Surrogate-model predictions for materials that may not exist (not simulated directly).

We ran ML-r²SCAN on Sr2Rh2Zn (space group Immm, orthorhombic) and found that its unscreened plasma frequency is 3.83 eV.
When Al3Fe5Co4Sn2 (space group Fmm2) is calculated with ML-r2SCAN, from the Fermi surface, the directionally averaged Drude plasma energy is 4.08 eV.
We ran ML-r²SCAN on YScMo2 (space group P4mm, tetragonal) and found that its unscreened plasma frequency is 3.55 eV.
When CaIn3Sn6Sb2 (space group Fmm2, orthorhombic) is calculated with ML-r2SCAN+rVV10, the unscreened plasma frequency is 4.18 eV.
We ran ML-r²SCAN on Au6RhPd (space group I4/mmm) and found that its unscreened plasma frequency is 5.30 eV.
We ran ML-r²SCAN on Zr2Zn3Cr (space group R-3m, rhombohedral) and found that its unscreened plasma frequency is 2.74 eV.
When Ba4PtAg3 (space group Pmm2, orthorhombic) is calculated with ML-r²SCAN, the unscreened plasma frequency is 3.23 eV.
When Hf2SiNi2SnPd2 (space group P-1, triclinic) is calculated with ML-r²SCAN, the unscreened plasma frequency is 2.72 eV.
We ran ML-r²SCAN on Ta2MoC2 (space group R32, rhombohedral) and found that its unscreened plasma frequency is 3.92 eV.
We ran ML-r²SCAN on Nb4C2SbAs (space group P-6m2) and found that its ħω_p (r²SCAN) is 4.47 eV.
We ran ML-r²SCAN on GaTa (space group P4/nmm, tetragonal) and found that its unscreened plasma frequency is 4.40 eV.
We ran ML-r²SCAN on Cr2PdPt (space group Pmm2, orthorhombic) and found that its unscreened plasma frequency is 3.26 eV.
When Ba2Ca2Zn3Au3 (space group P4/mmm, tetragonal) is calculated with ML-r²SCAN, the unscreened plasma frequency is 3.92 eV.
When Sr3Pt4Ge4 (space group Immm, orthorhombic) is calculated with ML-r²SCAN, the unscreened plasma frequency is 3.90 eV.
When Sr2MnGeAu2N6 (space group F-43m, cubic) is calculated with ML-r2SCAN+rVV10, the unscreened plasma frequency is 1.66 eV.
We ran ML-r²SCAN on V12MnGa3 (space group Cmcm) and found that its unscreened plasma frequency is 2.14 eV.
When Ba4PdP (space group C2/m) is calculated with ML-r2SCAN+rVV10, the unscreened plasma frequency is 1.65 eV.
We ran ML-r²SCAN on Eu6MnB4Pd18Pt (space group P63mc) and found that its unscreened plasma frequency is 2.00 eV.
We ran ML-r²SCAN on Sc2Au2Pb (space group Cmmm) and found that its unscreened plasma frequency is 4.60 eV.
When MnNb3S6 (space group P6322, hexagonal) is calculated with ML-r²SCAN, the unscreened plasma frequency is 2.00 eV.
We ran ML-r²SCAN on Sc2MnCu5B2 (space group P4/mbm, tetragonal) and found that its unscreened plasma frequency is 3.32 eV.
When Ta2Nb4Te15 (space group P41212, tetragonal) is calculated with ML-r2SCAN, from the Fermi surface, the directionally averaged Drude plasma energy is 1.19 eV.
When LiPdSnSe4 (space group Imma, orthorhombic) is calculated with ML-r²SCAN, the unscreened plasma frequency is 2.20 eV.
We ran ML-r²SCAN on LaPt2Al4Si (space group P4/nmm, tetragonal) and found that its unscreened plasma frequency is 4.51 eV.